Machine-learning estimates, not calculations

{"formula": "rhombohedral lanthanum aluminum oxide", "case": "zinc substituting for aluminum complexed with yttrium substituting for aluminum", "xc": "ML-HSE06", "remark": "shallow levels aren't counted", "transition level above valence band (0/-1) [eV]": 0.71}
{"formula": "zirconium oxide (ZrO2)", "sg": "P21/c", "case": "tin hopping between interstitial positions, monoclinic, charge state +2", "xc": "ML-r2SCAN", "migration barrier [eV]": 2.46}
{"formula": "silicon (Si)", "case": "cobalt interstitial complexed with a substitutional platinum impurity", "xc": "surrogate HSE06", "binding energy (positive if they attract) (Pt_Si(0) + Co_i(+1) → Pt_Si–Co_i(+1)) [eV]": 0.63}
{"formula": "gallium(III) phosphide (GaP)", "case": "niobium substituting for gallium complexed with indium substituting for gallium", "xc": "ML-HSE06", "binding energy (positive if they attract) (In_Ga(0) + Nb_Ga(+2) → In_Ga–Nb_Ga(+2)) [eV]": 0.04}
{"formula": "cubic Y2O3", "sg": "Ia-3", "case": "interstitial H next to interstitial H", "xc": "ML-predicted HSE06", "binding energy (positive if they attract) (H_i(-1) + H_i(+1) → H_i–H_i(0)) [eV]": 0.89}
{"formula": "β-gallia", "sg": "C2/m", "case": "chromium interstitial complexed with a chlorine interstitial", "xc": "ML-estimated HSE06", "binding energy (positive if they attract) (Fermi level at mid-gap) [eV]": -0.24}
{"formula": "rutile stannic oxide", "sg": "P42/mnm", "case": "yttrium substituting for tin complexed with lutetium substituting for tin", "xc": "ML-estimated HSE06", "remark": "shallow levels aren't counted", "transition level above valence band (0/-1) [eV]": 1}
{"formula": "quartz (silicon dioxide)", "sg": "P3221", "case": "vacant silicon site complexed with scandium substituting for silicon", "xc": "surrogate HSE06", "binding energy (positive if they attract) (Sc_Si(-1) + v_Si(-2) → Sc_Si–v_Si(-3)) [eV]": 0.28}
{"formula": "rutile TiO2", "sg": "P42/mnm", "case": "In on Ti's site next to S on O's site", "xc": "ML-estimated HSE06", "remark": "shallow levels aren't counted", "transition level above valence band (+3/+1) [eV]": 1.36}
{"formula": "hafnium dioxide (HfO2)", "sg": "P21/c", "case": "diffusion of oxygen-site nitrogen via oxygen vacancies, monoclinic, charge state +1", "xc": "surrogate r2SCAN", "migration barrier [eV]": 2.26}
{"formula": "hexagonal lanthanum(III) oxide", "sg": "P-3m1", "case": "iron interstitial complexed with germanium substituting for lanthanum", "xc": "ML-estimated HSE06", "binding energy (positive if they attract) (Ge_La(-3) + Fe_i(0) → Ge_La–Fe_i(-3)) [eV]": 1.17}
{"formula": "gallium(III) nitride (GaN)", "case": "chlorine interstitial complexed with fluorine substituting for nitrogen", "xc": "ML-predicted HSE06", "remark": "shallow levels aren't counted", "transition level above valence band (+3/+1) [eV]": 0.8}
{"formula": "rutile germanium oxide", "case": "aluminum substituting for germanium complexed with silver substituting for germanium", "xc": "ML-HSE06", "remark": "shallow levels aren't counted", "transition level above valence band (+1/0) [eV]": 0.16}
{"formula": "SiC", "sg": "F-43m", "case": "Au migration by the vacancy mechanism, 3C, on Si's site, paired with a vacancy of Si, charge +1", "xc": "ML-predicted HSE06", "migration barrier [eV]": 4.78}
{"formula": "sapphire (aluminium oxide)", "case": "vacant aluminum site complexed with bromine substituting for oxygen", "xc": "estimated HSE06", "binding energy (positive if they attract) (Br_O(+1) + v_Al(-2) → Br_O–v_Al(-1)) [eV]": 3.3}
{"formula": "HZO (HfZrO4)", "sg": "Pc", "case": "lanthanum substituting for zirconium complexed with gallium substituting for hafnium, an ordered alloy", "xc": "estimated HSE06", "remark": "shallow levels aren't counted", "transition level above valence band (0/-2) [eV]": 1.32}